The following values are all machine-learning estimates of the named functional's results, rather than calculations or measurements. Some random noise has been added.

Density functional theory with ML-HSE06 puts the E_b (> 0 is attractive) for neutral defects for the Nb–vacancy complex (Nbᵢ–Va_As) in CuAu-I ordered InGaAs₂ (No. 115, an ordered alloy) at about 1.9 eV.
For the Mn-Bi pair (Mn_i–Bi_Ga) in alpha-GaN, the E_b (neutral defects, energy cost of separating the pair) at the ML-HSE06 level of theory is 0.69 eV.
The ML-HSE06 result for the neutral complex binding energy of a single S adatom as a nearest neighbour of N occupying one Se site in WSe2 monolayer is about 1.3 eV.
The value we adopt for the ML-HSE06 complex binding energy (sum of the two neutral formation energies minus that of the neutral pair) of the nearest-neighbour pair of H occupying one Mo site and one Ni atom adsorbed on the sheet in MoTe2 monolayer is 2.7 eV.
Modelling Mo replacing Ga adjacent to an interstitial vanadium atom in AsGa with ML-HSE06, one finds that the binding energy of the complex for neutral defects (> 0 is attractive) is 2.2 eV.
Property: E_b (neutral defects, positive if bound); system: substitutional strontium on the hafnium site adjacent to a silicon vacancy in hafnon (hafnium(IV) silicate); ML-HSE06 value: about 2.2 eV.
The ML-HSE06 binding energy of the complex for neutral pair from neutral constituents (positive = bound) for N on O's site next to interstitial Mn in hexagonal La2O3 (P-3m1) is 3.8 eV.
Applied to a complex of interstitial Au and Hf at the In position in bixbyite indium oxide (Ia3̄), ML-HSE06 gives the association energy (positive if bound) for neutral pair from neutral constituents as 0.8 eV.
Q: What is the ML-HSE06 binding energy of the complex for neutral defects (positive if bound) for a complex of a Te-on-S substitution and the H interstitial in tungstenite (WS2) (P6_3/mmc, hexagonal)? A: about 0.30 eV.
Note that the ML-HSE06 pair binding energy for neutral pair from neutral constituents (energy cost of separating the pair) for the (V_O + Co_In) complex in bixbyite In2O3 (Ia-3, #206) is 0.5 eV.
Here the binding energy (positive if they attract) (between neutral defects) for the Ba-F pair (Ba_Ga–F_i) in GaAs (gallium(III) arsenide) is given by ML-HSE06 as 1.69 eV.
